Properties predicted by machine learning for real and hypothetical materials (not simulated directly).

ML-HSE predicts that amorphous Si20Ga13Te35Se32 (remark: a learned potential made the glass) has a predicted band gap excluding tail states of 1.9 eV.

ML-HSE predicts that a-Mg0.7Si0.24Ti0.06O0.762N0.359 (remark: a learned potential made the glass) has a predicted E_gap (incl. tail states) of 3.6 eV.